ML estimates for materials that may not exist.

When a MoCoNi₂(101) slab in P2/m, no. 10 is calculated with ML-r2SCAN, the r2SCAN Ead(CO) is -2.1 eV.
We ran an ML model of the study of adsorption in HSE06+D4 (starting from r2SCAN's structures) on a PtI₂(101) slab in Pnnm, no. 58 and found that its HSE06-D4 adsorption energy of CO is -0.8 eV.